Approximate values: calculated results with some random noise added.

The approximate HSE06 with spin–orbit coupling value of the barrier height for electrons going from the first layer to the second layer for ZnSe/Hg0.4375Zn0.5625S0.8125Te0.1875 on GaAs(001) is -0.80 eV.
Approximate HSE06 with spin–orbit coupling barrier height for electrons going from the first layer to the second layer for the Ge/Al<sub>x</sub>Ga<sub>1−x</sub>As (x = 0.8125) heterojunction grown on GaAs(110) (remark: this method failed a lab check: barrier for electrons): 0.1 eV.
Property: barrier height for electrons going from the first layer to the second layer; system: β-Al0.5In0.25Ga1.25O3/β-Al1.5In0.25Ga0.25O3 on β-Al0.5In0.25Ga1.25O3(001); approximate dielectric-dependent hybrid with spin–orbit coupling value: 0.46 eV.
Checked the approximate HSE06 with spin–orbit coupling barrier height for electrons going from the first layer to the second layer for the AlAs<sub>1−x</sub>P<sub>x</sub> (x = 0.8125)/Al<sub>x</sub>Ga<sub>1−x</sub>P (x = 0.1875) heterojunction grown on GaP(001) and got about 0.59 eV.
With exchange and correlation described by approximate HSE06 with spin–orbit coupling, the barrier height for electrons going from the first layer to the second layer for In0.125Al0.4375Ga0.4375Sb/In0.4375Ga0.5625As0.75Sb0.25 on GaSb(001) is -1.09 eV.
Checked the approximate HSE06 with spin–orbit coupling barrier height for electrons going from the first layer to the second layer for the InP/In<sub>0.75</sub>Ga<sub>0.25</sub>As<sub>0.1875</sub>P<sub>0.8125</sub> heterojunction grown on InP(110) and got 0.07 eV.
The short answer is that the approximate HSE06 with spin–orbit coupling barrier height for electrons going from the first layer to the second layer for the In<sub>x</sub>Ga<sub>1−x</sub>Sb (x = 0.25)/InAs<sub>1−x</sub>Sb<sub>x</sub> (x = 0.1875) heterojunction grown on InAs(001) is -1.0 eV.
In the approximate HSE06 with spin–orbit coupling description of the Zn<sub>0.75</sub>Cd<sub>0.25</sub>S<sub>0.0625</sub>Te<sub>0.9375</sub>/ZnTe heterojunction grown on ZnTe(001), the barrier height for electrons going from the first layer to the second layer is about 0.40 eV.
Note on the In<sub>0.75</sub>Al<sub>0.25</sub>As<sub>0.625</sub>P<sub>0.375</sub>/In<sub>x</sub>Ga<sub>1−x</sub>P (x = 0.9375) heterojunction grown on InP(001): barrier height for electrons going from the first layer to the second layer with approximate HSE06 with spin–orbit coupling is about -0.32 eV.
The approximate dielectric-dependent hybrid with spin–orbit coupling data give the barrier height for electrons going from the first layer to the second layer for the Sr<sub>0.5</sub>Pb<sub>0.5</sub>Hf<sub>0.25</sub>Ti<sub>0.75</sub>O<sub>3</sub>/LaScO<sub>3</sub> heterojunction grown on La<sub>0.5</sub>Y<sub>0.5</sub>Al<sub>0.25</sub>Sc<sub>0.75</sub>O<sub>3</sub>(001) (remark: this method failed a lab check: barrier for electrons) as 2.86 eV.
For NaNbO3/NaSbO3 on NaNbO3(001) (remark: this method failed a lab check: barrier for electrons), we find the approximate dielectric-dependent hybrid with spin–orbit coupling barrier height for electrons going from the first layer to the second layer to be -0.8 eV.
Turning to the In<sub>0.1875</sub>Al<sub>0.8125</sub>As<sub>0.3125</sub>Sb<sub>0.6875</sub>/In<sub>x</sub>Ga<sub>1−x</sub>As (x = 0.5) heterojunction grown on In<sub>0.75</sub>Ga<sub>0.25</sub>As(001), the approximate HSE06 with spin–orbit coupling barrier height for electrons going from the first layer to the second layer amounts to -0.93 eV.
The value we adopt for the approximate HSE06 with spin–orbit coupling barrier height for electrons going from the first layer to the second layer of the In<sub>x</sub>Ga<sub>1−x</sub>P (x = 0.8125)/In<sub>x</sub>Al<sub>1−x</sub>P (x = 0.75) heterojunction grown on InP(001) is 0.22 eV.
If you need the barrier height for electrons going from the first layer to the second layer for the Zn<sub>x</sub>Mg<sub>1−x</sub>S (x = 0.125)/Cd<sub>x</sub>Mg<sub>1−x</sub>S (x = 0.3125) heterojunction grown on ZnSe(001), approximate HSE06 with spin–orbit coupling gives -0.4 eV.
With the approximate HSE06 with spin–orbit coupling functional, the barrier height for electrons going from the first layer to the second layer for Al0.8125Ga0.1875As0.75P0.25/Al0.8125Ga0.1875As on AlP(001) works out to -0.13 eV.
